Q: What does ML-r²SCAN give for TiSb on 6H-SiC(000-1)?
A: The interfacial energy is 1.49 J m-2.

Q: What does ML-rev-vdW-DF2 give for Ru11HClO47 (P1, triclinic)?
A: The predicted bandgap energy is 1.18 eV.